A machine-learned model estimated all of the following values to approximate the stated functional; they are not calculations or measurements. Some random noise has been added.

Next is P on O's site next to interstitial Co in cubic Y2O3 (Ia-3), where ML-estimated HSE06 hybrid DFT puts the binding energy (positive if they attract) (between neutral defects) at about 4.56 eV.
With exchange and correlation described by ML-estimated HSE06 hybrid DFT, the complex binding energy (neutral defects, > 0 is attractive) for interstitial C next to interstitial Ta in 3C-SiC (F-43m) is 2.2 eV.
The predicted pair binding energy for neutral defects (energy cost of separating the pair) for a bromine–bismuth defect pair (BrO–BiO) in bromellite (BeO), using ML-estimated HSE06 hybrid DFT, is 3.55 eV.
The ML-estimated HSE06 hybrid DFT binding energy (positive if they attract) (between neutral defects) for the gold–nitrogen complex (Au_i–N_i) in alpha-gallium mononitride is 0.54 eV.
The value we adopt for the ML-estimated HSE06 hybrid DFT binding energy (positive if they attract) (between neutral defects) of a vacancy of O next to Te on O's site in wurtzite BeO (P63mc) is about 1.1 eV.
